Estimated by a model fitted to DFT

1. HoHg (100) [Pm$\bar{3}$m] on top of PdGa (100) [P2$_1$3]: surrogate r2SCAN+rVV10 ideal work of separation 2.9 J/m2
2. YIr$_2$ (111) [Fd$\bar{3}$m] on top of Sc$_2$O$_2$S (0001) [P6$_3$/mmc]: surrogate r2SCAN+rVV10 (remark: this method failed a lab check: work of separation) ideal work of separation 1.7 J/m2
3. I4/m Ti4O5(100) on C2 Ni5Ge3(100): surrogate r2SCAN+rVV10 ideal work of separation 2.9 J/m2
4. Nb$_2$AlC (0001) [P6$_3$/mmc] on top of WO$_3$ (001) [P4/nmm]: surrogate r2SCAN+rVV10 (remark: this method failed a lab check: work of separation) ideal work of separation 2.9 J/m2
5. Fm-3m Rh(111) on Pm-3m LaSn3(110): surrogate r2SCAN+rVV10 ideal work of separation 3.2 J/m2
6. film of Hf (0001) on Ti-terminated aluminium diboride-structured TiB$_2$ (0001): surrogate r2SCAN+rVV10 (remark: this method has passed no lab check, and failed one on pairs that react) ideal work of separation 4.4 J/m2
7. SrO (100) [Fm$\bar{3}$m] on top of Sr$_2$Si (001) [Pnma]: surrogate r2SCAN+rVV10 ideal work of separation 0.6 J/m2
8. TiTe$_2$ (0001) [P$\bar{3}$m1] on top of YbPd (111) [Pm$\bar{3}$m]: surrogate r2SCAN+rVV10 ideal work of separation 1.3 J/m2
9. CaSnO$_3$ (010) [Pnma] on top of ZnSnP$_2$ (100) [I$\bar{4}$2d]: surrogate r2SCAN+rVV10 ideal work of separation 1 J/m2
10. Pbam Y4C5(100) on Pm-3m CsBr(110): surrogate r2SCAN+rVV10 (remark: this method failed a lab check: work of separation) ideal work of separation 0.6 J/m2
11. film of Ca (001) on wurtzite-structured ZnO (11$\bar{2}$0): surrogate r2SCAN+rVV10 (remark: this method failed a lab check: a work of adhesion's change between two substrates) ideal work of separation 1.8 J/m2
12. SrTl (111) [Pm$\bar{3}$m] on top of LiH (100) [Fm$\bar{3}$m]: surrogate r2SCAN+rVV10 (remark: this method failed a lab check: work of separation) ideal work of separation 0.4 J/m2